Estimates from a network trained on simulations for real and hypothetical materials (not simulated directly):

compound; space group; system; functional; remark; result
Nd9TeSe2Cl9O18; P-1; -; ML-DFT (r2SCAN); without LO-TO splitting; highest-frequency Γ mode without LO–TO splitting 844 cm-1
SrSnO3/BaxPb1−xZrO3 (x = 0.5) interface on a (001) CaTiO3 substrate; -; -; an ML model of a dielectric-dependent hybrid + SOC; this method failed a lab check; VBO (SrSnO3 − Ba0.5Pb0.5ZrO3) -1.6 eV
monoclinic Al2Cu2TeSe3; C2; Eu atom occupying a Cu lattice site (EuCu); ML-hybrid DFT (HSE06); further charges may be stable; (1+/0) thermodynamic transition level above the valence band edge 2.0 eV
trigonal CdH2; P3m1; -; ML-r2SCAN+rVV10; without LO-TO splitting; highest-frequency Γ mode without LO–TO splitting 1946 cm-1
orthorhombic Bi2CaBa2; Cmc21; C atom occupying a Bi lattice site (CBi); ML-hybrid DFT (HSE06); further charges may be stable; (0/1-) thermodynamic transition level above the valence band edge 0.8 eV
tetragonal Ir2Mg3O7; I4/mmm; -; ML-hybrid DFT (HSE06); -; predicted E_g 0.0 eV
1L-SnSe2 on an As(0001) electrode; -; -; ML-r2SCAN+rVV10 with HSE06 band edges; this method failed a lab check; barrier height Φ_Bn 0.1 eV
1L-α-In2Se3 (octahedral In down) on a ZrN(100) electrode; -; -; ML-r2SCAN+rVV10; -; work of separation without relaxation 2.0 J/m²
YTiTaO6; P-31c; (10-10) surface, from the bulk band edges; ML-DFT (r2SCAN); -; IP 7.1 eV
Y4CTe2S; P2/m; -; ML-r2SCAN+rVV10; -; bulk modulus B_0 85 GPa
orthorhombic AlIn2Li2Ge2As; Cmc21; -; ML-hybrid DFT (HSE06); -; predicted E_g 0.8 eV
cubic Ga2Mg3Si3O12; Ia-3d; Pd atom occupying a Ga lattice site (PdGa); ML-DD-RSH-CAM; further charges may be stable; (0/1-) thermodynamic transition level above the valence band edge 5.6 eV
Al34.2Zr7O45.9N12.9 glass; -; -; ML-DFT (r2SCAN); a learned potential made the glass; low-frequency dielectric constant 12
hexagonal TiCs2Br4Cl2; P6322; -; ML-r2SCAN+rVV10; -; effective mass (holes) 1.9 m0
monoclinic Mo2VS4; C2/c; (1 0 -1) surface; ML-DFT (r2SCAN); -; γ_surf 0.6 J/m²
triclinic NbCoSr3O7; P1; -; ML-r2SCAN+U; -; effective mass (holes) 1.0 m0
monoclinic MoEuF6; C2/m; -; ML-r2SCAN+U; -; ΔE_f -3.3 eV/atom
BaInON; Pca21; -; ML-DFT (r2SCAN); without LO-TO splitting; highest-frequency Γ mode without LO–TO splitting 607 cm-1
KTaNb2Zn3Ge7; P3m1; -; ML-DFT (r2SCAN); -; ΔE_f -0.2 eV/atom
PtTe2(0001)/ZnSiN2(100) Schottky contact; -; -; ML-r2SCAN+rVV10 with HSE06 band edges; this method failed a lab check; barrier height Φ_Bn 2.7 eV
monoclinic Rh2Hg2Ti3; C2/m; -; ML-DFT (r2SCAN); -; ΔE_f -0.4 eV/atom
molybdenum-tungsten-titanium-boron glass (33 at.% Mo, 23 at.% W, 13 at.% Ti and 31 at.% B); -; -; ML-DFT (r2SCAN); a learned potential made the glass; formation energy per atom (E_form) -0.1 eV/atom
LaY6In2CuPt2; P-4m2; Y and In on each other's sites, charge: 0; ML-DFT (r2SCAN); -; swap energy ΔE_swap for two nearby atoms 1.3 eV
monoclinic ZrCaSb2O8; Cm; -; ML-hybrid DFT (HSE06); -; predicted E_g 3.6 eV
DyFe3Ni6Mo6S20; I4/mmm; -; ML-PBEsol + SOC; -; bulk resistivity at room temperature 162 micro-ohm cm
cubic ZnMg31O32; Pm-3m; Mg vacancy diffusion, ion charge: 2, path: the easiest; ML-r2SCAN on a learned potential's paths; -; diffusion energy barrier 2.4 eV
monoclinic LiAl(SO4)2·H2O; P21/m; -; ML-r2SCAN+U and HSE06; -; low-frequency dielectric constant 6.0
orthorhombic GaZn2Li4; Cmmm; -; ML-DFT (r2SCAN); -; modulus of rigidity 29 GPa
antimony-hydrogen glass (71 at.% Sb and 29 at.% H, 1.960 g/cm3); -; -; ML-DFT (r2SCAN); a learned potential made the glass; low-frequency dielectric constant 24
orthorhombic CsP2Cl3; Cmcm; (0 1 0) surface; ML-r2SCAN+rVV10; -; γ_surf 0.2 J/m²
PbZr0.25Ge0.75O3/BaTiO3 on CaHfO3(001); -; -; an ML model of a dielectric-dependent hybrid + SOC; this method failed a lab check; VBO (PbZr0.25Ge0.75O3 − BaTiO3) 0.5 eV
tetragonal AlPd9; P4/m; (1 1 0) surface; ML-DFT (r2SCAN); -; work function Φ 4.8 eV